Machine-learning estimates for known or invented materials (not first-principles results):

- B35Ge2N35 [Pmm2]: ML-HSE06+D3 ΔH_f -1.26 eV atom⁻¹
- Na5NdW4O16 [I4_1/a], tungsten-site vacancy (V(W)): ML-r²SCAN with HSE06 band edges (remark: further charges may be stable; 4f levels left out) acceptor level (0/-) above E_v 3.13 eV
- P63/mmc AlTi4N3(0001) on Fm-3m NaCl(100): ML-r²SCAN+rVV10 (remark: this method failed a lab check) work per unit area to separate the interface into two free surfaces 0.61 J m⁻²
- AgCr4VTe8 [P2/m], neutral silver-site vacancy (v(Ag)), silver chemical potential at its upper limit: ML-DFT-r2SCAN defect formation energy 0.20 eV
- Ge3Si13 [P1], boron-on-germanium substitution (B(Ge)): ML-r²SCAN with HSE06 band edges (remark: further charges may be stable) acceptor level (0/-) above E_v 0.02 eV
- Li4Ca3Si2N6 [C2/m], (10-1) surface plane: ML-r²SCAN+rVV10 surface energy σ 1.14 J m⁻²
- WTi–amorphous ZrO2 interface: ML-DFT-r2SCAN (remark: a learned potential made the glass; this method failed a lab check) eWF 3.81 eV
- WB on 3C-SiC(110): ML-DFT-r2SCAN interfacial energy σ 2.65 J m⁻²
- RbK3Cd2Pb2 [Pm], (210) surface: ML-DFT-r2SCAN ionization potential 2.59 eV
- MnCo3Ge [R3m]: ML-DFT-r2SCAN electrical resistivity at 300 K 16.2 μΩ cm
- InP/Al0.5Ga0.5As0.3125Sb0.6875 heterojunction on a (110) InAs substrate: ML-HSE06 with spin–orbit coupling (remark: this method failed a lab check) conduction band offset E_c(second layer) − E_c(first layer) 0.76 eV
- Y3SbS [C2/c], (100) surface plane: ML-DFT-r2SCAN electron work function 3.18 eV
- Hf [P63/mmc], dilute Nb solute: ML-DFT-r2SCAN dissolution energy from the elemental solute 0.64 eV
- Bi2SeS2 [P4/nmm], neutral bismuth-site vacancy (V(Bi)), bismuth chemical potential at its upper limit: ML-r²SCAN+rVV10 defect formation energy 2.49 eV
- Ga16Te8Se31S [Cm], (20-1) surface plane: ML-DFT-r2SCAN surface energy σ 0.14 J m⁻²
- a-Ta0.68Bi0.25Ti0.07O2.21: ML-r²SCAN+rVV10 (remark: a learned potential made the glass) elastic modulus 80 GPa